According to ML-DFT-r2SCAN, tetragonal Cs$_2$RbF$_3$ [I4/mmm] has a mean electron effective mass of 0.46 electron masses.
At the ML-DFT-r2SCAN level, La3MnAlS7 [P63] shows an electronic permittivity by r2SCAN of 6.36.
According to ML-DFT-HSE06, monoclinic GaAlTa$_2$O$_8$ [P2$_1$/m] has a formation energy of -2.77 eV per atom.
According to ML-HSE06+SOC, the In$_{0.125}$Ga$_{0.875}$As$_{0.4375}$P$_{0.5625}$/Si$_{1-x}$Ge$_x$ (x = 0.96875) heterojunction, strained to Ge (001) (remark: this method failed a lab check) has an electron barrier from the first layer into the second of -0.14 eV.
At the ML-r²SCAN, quasi-harmonic to first order level, ScTlN2 [P4/mmm] shows a mean linear thermal expansion at 300 K by r2SCAN of 13.1 10⁻⁶/K.
According to ML-HSE06+SOC, the Si$_{1-x}$Ge$_x$ (x = 0.3125)/In$_{0.3125}$Al$_{0.4375}$Ga$_{0.25}$As heterojunction, strained to InP (110) (remark: this method failed a lab check) has a hole barrier from the first layer into the second of 0.41 eV.
According to ML-DFT-r2SCAN, triclinic Nb$_9$TaTi$_6$Al$_6$Ag$_8$O$_{50}$ [P1] has an estimated band gap of 2.01 eV.
At the ML-r²SCAN with hybrid band edges level, amorphous SrO/ML MoS$_2$ (remark: a learned potential made the glass; this method failed a lab check) shows an electron barrier of 2.73 eV.
At the ML-r²SCAN+rVV10 level, monoclinic Sb$_5$GeS$_2$ [C2] shows a formation energy of -0.07 eV per atom.
According to an ML model of a dielectric-dependent hybrid+SOC, the LaScO$_3$/NaSbO$_3$ heterojunction, strained to La$_{0.5}$Y$_{0.5}$Sc$_{0.5}$Lu$_{0.5}$O$_3$ (001) (remark: this method failed a lab check) has an electron barrier from the first layer into the second of -3.93 eV.
At the ML-DFT-r2SCAN level, tetragonal Ir$_4$ScB$_4$(100) [P4$_2$/nmc] shows a work function of 4.33 eV.
According to ML-DFT-r2SCAN, the Cd impurity in Ni at T = 500 K has a free energy of segregation to grain boundaries of -0.74 eV.
At the ML-HSE06+SOC level, GaSb/In0.25Al0.5625Ga0.1875As on ZnSe(001) (remark: this method failed a lab check) shows an electron barrier from the first layer into the second of 0.06 eV.
According to ML-r²SCAN+rVV10, ML InSe in contact with Hf(10-10) has a unrelaxed work of separation of 5.03 J/m².
At the ML-r²SCAN with HSE06 band edges level, Nb substituting for Mo in tetragonal MoZnSr$_2$O$_6$ [I4/m] (at the allowed chemical potentials that minimize its formation energy) (remark: further charges may be stable) shows a formation energy with Fermi level in mid gap of 1.12 eV.
According to ML-DFT-HSE06, La10Sc5Ge3 [P21] has an estimated band gap of 0.00 eV.
According to ML-r²SCAN+rVV10, melt-quenched amorphous Si$_{0.56}$Al$_{0.24}$B$_{0.2}$O$_{0.47}$N$_{0.873}$ (remark: a learned potential made the glass) has a density of 2.79 g/cm³.
According to ML-DFT-r2SCAN, tetragonal CdTl$_2$Cl$_2$F$_2$ [I4/mmm] has a hole mass of 1.32 m_e.
According to ML-DFT-HSE06, NaV(HAsO3)2 [Cmc21] has an electronic permittivity of 3.21.
At the ML-r²SCAN+rVV10 with HSE06 band edges level, NdPt$_2$(111) (Fd-3m) on AgCd$_2$GaS$_4$(100) (Pmn2$_1$) (remark: this method failed a lab check; 4f levels left out) shows an electron barrier of 0.28 eV.
At the ML-r²SCAN+rVV10 level, rhombohedral Tl$_2$ZrB$_2$O$_6$ [R-3m] shows a bulk modulus of 69 GPa.
At the ML-r²SCAN+rVV10 with HSE06 band edges level, SrRuO$_3$(100) (Pnma) on Si$_3$Ge(110) (P-4m2) [diamond structure (100)], fit 2 (remark: this method failed a lab check) shows an electron barrier of 0.55 eV.
According to ML-r²SCAN+rVV10, Cs2Ge2S5 [C2/c] has a mean electron effective mass of 0.98 electron masses.
At the ML-DFT-r2SCAN level, monoclinic Ru$_2$Sr$_2$As$_2$N [C2/m] shows a shear modulus of 41.0 GPa.